Estimates, from a fitted model

For each compound: ML-estimated band-gap energy [eV]; ML-estimated ion-clamped dielectric constant
rhombohedral Ge0.1Sn0.9Sb2Te4 [#166] 0.35, 46.7
KCl0.8I0.2 7.18, 2.30
MgAs2 1.58, 8.7
P0.2Sb1.8Se3 1.22, 14.5
YbNiO4 1.55, 7.6
BaTa2P2O11 4.03, 3.46
PbBi0.3Sb1.7Te4 0.22, 40.1
Ga1.2Sb0.8Te0.3 0.75, 13.7